Estimates, from a fitted model

For each compound: ML-estimated Youngs modulus [GPa]; ML-estimated polycrystalline bulk modulus [gigapascals]; ML-estimated energy of formation [eV/atom]; ML-estimated melting point T_m [K]; ML-estimated thermal conductivity κ [W/(m K)]
Zr0.8585Hf0.0266Cr0.112O0.0018 = 90, 91, -0.04, 1544, 7.4
CCr2P = 320, 205, -0.38, 1787, 16.1
Ge2As2O = 50, 30.2, -0.52, 956, 4.44
CaPZn3 = 120, 62, -0.58, 1263, 9.0
Hf5Al0.45Ga2.55 = 180, 124, -0.46, 1914, 8.1
Zr0.513Sc0.027Zn0.37Al0.09 = 120, 102, -0.38, 1449, 12.7
Zr4SiSn2C3 = 200, 138, -0.78, 2021, 19.4
LiNiBO3 = 160, 116, -2.18, 1596, 6.0
H9MoS4C3 = 15, 10.6, -0.11, 467, 2.79
Ti2V8C9Sb0.6Sn0.4 (space group Fm-3m) = 350, 217, -0.56, 2424, 14.4
Nd16Cu3Ni10 = 42, 55, -0.28, 930, 4.28
PNbCr2O8 = 200, 119, -2.56, 1867, 4.07
Ti0.41Hf0.59O = 300, 215, -2.84, 2472, 5.6
Ru0.247Hf0.75Nb0.003C0.2425N0.7275 = 340, 267, -1.36, 2534, 11.9
Al0.6Lu10Ni3.4 = 70, 65, -0.35, 1232, 1.56
ZrNiN2 = 300, 197, -1.05, 2069, 13.1